{"compound": "zirconium monosulfide (001)/beryllium selenide (100) interface, coincidence cell 3", "method": "ML-r2SCAN+rVV10", "remark": "this method failed a lab check", "work of separation per unit area [J m-2]": 0.72}
{"compound": "tantalum carbide (100)/rubidium auride (110) interface", "method": "ML-r2SCAN+rVV10", "remark": "this method failed a lab check", "work of separation per unit area [J m-2]": 0.82}
{"compound": "aluminum(111)/lutetium tantalate (010) interface", "method": "ML-r2SCAN+rVV10", "remark": "this method failed a lab check", "work of separation per unit area [J m-2]": 0.59}
{"compound": "Mo5Ge3(110)/lead polonide (110) interface", "method": "ML-r2SCAN+rVV10", "remark": "this method failed a lab check", "work of separation per unit area [J m-2]": 1.76}
{"compound": "Mo3Te4(01-12)/VTc(100) interface, coincidence cell 3", "method": "ML-r2SCAN+rVV10", "remark": "this method failed a lab check", "work of separation per unit area [J m-2]": 2.49}
{"compound": "germanium(100)/sodium sulfide (111) interface", "method": "ML-r2SCAN+rVV10", "remark": "this method failed a lab check", "work of separation per unit area [J m-2]": 0.55}
{"compound": "tantalum diboride (10-11)/Cu2CdSiSe4(010) interface", "method": "ML-r2SCAN+rVV10", "remark": "this method failed a lab check", "work of separation per unit area [J m-2]": 0.85}
{"compound": "P21/m MoTe2(001) on P63/m Si3N4(10-10)", "method": "ML-r2SCAN+rVV10", "remark": "this method failed a lab check", "work of separation per unit area [J m-2]": 0.56}